These calculated values have been blurred a little, so none is exact

Calculations on a nearest-neighbor pair of Si on the Hf site and La on the Hf site in HfSiO4 (space group I41/amd) with approximate HSE06 (remark: the host may rearrange around Si_Hf(+2)) yield a binding energy for E_F pinned at the valence band's top of 0.1 eV.

With approximate HSE06, we obtain for an extra, interstitial H atom beside C in place of one O atom in monoclinic ZrO2 a binding energy (positive if they attract) (C_O(-2) + H_i(-1) → C_O–H_i(-3)) of -0.01 eV.

With approximate HSE06, we obtain for a complex of nitrogen replacing an oxygen atom and a vacancy on the oxygen site in θ-Al2O3 (remark: a lower state of N_O–v_O(+2) may be missing) a binding energy of the complex formed via N_O(0) + v_O(+2) → N_O–v_O(+2) of 0.35 eV.

Calculations on one F atom in place of a host O atom directly beside an empty O lattice site in Si2N2O (space group Cmc21) with approximate HSE06 yield an association energy for F_O(-1) + v_O(-1) → F_O–v_O(-2) of -0.39 eV.

With approximate HSE06, we obtain for a complex of Al in place of one Ga atom and Hf replacing a Ga atom in monoclinic Ga2O3 a binding energy (positive if they attract) (Al_Ga(0) + Hf_Ga(+1) → Al_Ga–Hf_Ga(+1)) of 0.25 eV.

Calculations on the 1NN complex of C at a site normally held by S with substitutional Re on the Mo site in 2H-MoS2 (space group P63/mmc) with approximate HSE06 (remark: the donor level of Re_Mo is probably too deep) yield an equilibrium binding energy at mid-gap of 0.75 eV.

Calculations on lithium substituting for aluminum next to substitutional silicon on the aluminum sublattice in wurtzite AlN (space group P63mc) with approximate HSE06 yield a pair binding energy (Li_Al(0) + Si_Al(+1) → Li_Al–Si_Al(+1)) of 0.56 eV.

Calculations on the La-on-Hf substitution with Sc on the Hf sublattice as its nearest neighbour in polar orthorhombic HfO2 with approximate HSE06 yield a binding energy with the Fermi level at the conduction band's bottom of 0.15 eV.

Calculations on the N_P-O_P complex in zinc-blende InP with approximate HSE06 yield a binding energy when E_F lies at mid-gap of -0.22 eV.

With approximate HSE06, we obtain for the C_N-Cd_Ga pair in hexagonal GaN a neutral binding energy of 1.11 eV.

Calculations on a C atom occupying an O site paired with N in place of one O atom in HfZrO4 (space group Pc) (an ordered alloy) with approximate HSE06 (remark: a level of C_O–N_O may be missing) yield a binding energy, neutral complex from neutral partners of 3.03 eV.

With approximate HSE06, we obtain for a vacancy left by a missing Si atom adjacent to the As_Si substitutional defect in α-quartz SiO2 (space group P3221) a neutral binding energy of 2.36 eV.

Calculations on the Ga monovacancy immediately neighbouring Mg occupying one Zn site in InGaZnO4 (space group P2/m) (an ordered alloy) with approximate HSE06 (remark: the host may rearrange around Mg_Zn–v_Ga(0); the host may rearrange around v_Ga(0); v_Ga can rearrange into a lower defect) yield a charge-conserving binding energy for Mg_Zn(0) + v_Ga(0) → Mg_Zn–v_Ga(0) of 0.12 eV.

Calculations on the F_C-P_Si pair in 4H-SiC with approximate HSE06 yield a binding energy at E_F = mid-gap of 0.26 eV.

With approximate HSE06, we obtain for Li on the Zn site paired with Mg on the Zn site in wurtzite ZnO (remark: a level of Li_Zn(0) may be missing; Li_Zn probably holds its hole too weakly here) a binding energy (positive if they attract) (Li_Zn(0) + Mg_Zn(0) → Li_Zn–Mg_Zn(0)) of 0.16 eV.

With approximate HSE06, we obtain for a vacancy of O next to a vacancy of O in alpha-quartz GeO2 (space group P3121) an energy released by the reaction v_O(0) + v_O(0) → v_O–v_O(0) of 0.01 eV.

With approximate HSE06, we obtain for a single P atom replacing Ge immediately neighbouring one O atom in an interstitial position in SiGe, ordered as zinc blende (the real alloy is random) a binding energy for all-neutral constituents of 0.43 eV.

With approximate HSE06, we obtain for Te on As's site next to interstitial H in zinc-blende AlAs (space group F-43m) a binding energy, neutral complex from neutral partners of 2.62 eV.

With approximate HSE06, we obtain for N on Ge's site next to S on Ge's site in germanium a binding energy (positive if they attract) (Fermi level at the valence band's top) of 1.79 eV.

With approximate HSE06, we obtain for substitutional Ta on the W sublattice next to a vacancy on the Se site in 2H-WSe2 (space group P63/mmc) a charge-conserving binding energy for Ta_W(-1) + v_Se(0) → Ta_W–v_Se(-1) of -0.23 eV.

With approximate HSE06, we obtain for a complex of substitutional Al on the Si site and a single Na interstitial at nearest-neighbour separation in diamond cubic Si a E_B (neutral) of 2.38 eV.

Calculations on the As_Te-As_Te complex in zinc-blende CdTe with approximate HSE06 yield a binding energy associated with As_Te(-1) + As_Te(-1) → As_Te–As_Te(-2) of -0.21 eV.

Calculations on a nearest-neighbor pair of a Si atom occupying a N site and P replacing a Si atom in β-Si3N4 (space group P63/m) with approximate HSE06 (remark: P_Si–Si_N(0) can rearrange into a lower defect; P_Si–Si_N can rearrange into a lower defect) yield a binding energy in the neutral charge state of 4.56 eV.

Calculations on the nearest-neighbour pair of the Si-on-As substitution and one Si atom in place of a host As atom in zinc-blende GaAs (space group F-43m) with approximate HSE06 yield a neutral-state association energy of 0.53 eV.

Calculations on the Al_Y-Zr_Y complex in cubic Y2O3 (space group Ia-3) with approximate HSE06 yield a fixed-charge binding energy for Al_Y(0) + Zr_Y(+1) → Al_Y–Zr_Y(+1) of 0.38 eV.

Calculations on Na on the Ca sublattice in the first coordination shell of a vacant Ca site in CaF2 (space group Fm-3m) with approximate HSE06 (remark: the host may rearrange around Na_Ca–v_Ca(0); the host may rearrange around v_Ca(0)) yield a binding energy in the neutral charge state of 0.82 eV.

With approximate HSE06, we obtain for the F_O substitutional defect with one H atom in an interstitial position as its nearest neighbour in cubic Sc2O3 (space group Ia-3) an energy gain upon F_O(0) + H_i(-1) → F_O–H_i(-1) of 0.35 eV.

Calculations on a nearest-neighbor pair of a Si_C substitution and B at a C site in C (space group Fd-3m) with approximate HSE06 yield a neutral binding energy of 0.32 eV.